Ba$_3$Sr$_2$Ca$_2$ (C2/m, No. 12) by ML-r2SCAN meta-GGA → imaginary dielectric function ε$_2$ (interband only) at 5 eV 1.63
CaPtAuAl$_2$ (P4/nmm, No. 129) by ML-r2SCAN meta-GGA → imaginary dielectric function ε$_2$ (interband only) at 5 eV 5.92
Y3NiRh2In3 (P-62m) by ML-r2SCAN meta-GGA → imaginary dielectric function ε$_2$ (interband only) at 5 eV 6.51
SrAg9Zn2 (I41/amd) by ML-r2SCAN meta-GGA → imaginary dielectric function ε$_2$ (interband only) at 5 eV 3.84
CoNi$_4$In$_3$ (P4/mmm, No. 123) by ML-r2SCAN meta-GGA → imaginary dielectric function ε$_2$ (interband only) at 5 eV 9.6
Y$_5$ZrMn$_4$Ge$_9$ (P3m1, No. 156) by ML-r2SCAN meta-GGA → imaginary dielectric function ε$_2$ (interband only) at 5 eV 10.2
Y2Ga4Fe2Ni6Pd2Pt3 (Pm) by ML-r2SCAN meta-GGA → imaginary dielectric function ε$_2$ (interband only) at 5 eV 7.25
Mn$_3$Te$_4$ (P$\bar{3}$m1, No. 164) by ML-r2SCAN meta-GGA → imaginary dielectric function ε$_2$ (interband only) at 5 eV 6.82